A fitted model's guesses for real and hypothetical materials (not calculations).

According to ML-r2SCAN+rVV10, Na₂K₃As₂₀Br₅O₃₀ [P1̄, no. 2] has a valence-band hole effective mass of 4.0 m_e.

At the ML-HSE06 + SOC level, the interface of In₀.₀₆₂₅Al₀.₀₆₂₅Ga₀.₈₇₅P with In₀.₃₇₅Ga₀.₆₂₅P, pseudomorphic on GaP(001) (remark: this method failed a lab check) shows a valence band offset (In₀.₀₆₂₅Al₀.₀₆₂₅Ga₀.₈₇₅P relative to In₀.₃₇₅Ga₀.₆₂₅P) of -0.19 eV.

At the ML-hybrid DFT (HSE06) level, C₆H₆N₂O₅ [P1̄, no. 2] shows an estimated E_gap of 3.63 eV.

According to ML-DFT (r2SCAN), Zn₂HfLa [P4/mmm, no. 123] has a formation energy from the elements of -0.23 eV/atom.

According to ML-r2SCANh, Be₂P₂O₇ [P2/m, no. 10] (remark: without LO-TO splitting) has an ω_max(Γ) of 1288 cm^-1.

According to ML-hybrid DFT (HSE06), BiAg₇Se₆ [Cmmm, no. 65] has an estimated E_gap of 0.00 eV.

At the ML-DFT (r2SCAN) level, the (100) surface of BaCu2S2 [Pnma] (from the bulk band edges) shows an ionization potential (IP) of 3.04 eV.

At the ML-DFT (r2SCAN) level, the (101̄0) surface plane of Rh₇La₁₄Sr [P6₃mc, no. 186] shows a work function Φ of 2.56 eV.